formula; space group; method; result
triclinic Ga1 Mg2 Sb1; P1̄, No. 2; ML-r2SCAN+rVV10; predicted bandgap energy 0.00 eV
CrNi5; Cmmm; ML-PBEsol; ρ(300 K) 15.5 μΩ-cm